ML estimates for possibly hypothetical materials (not calculations)

When Na2O (space group P63/mmc) is calculated with ML-HSE06+D3, the density is 2.7 g/cm³.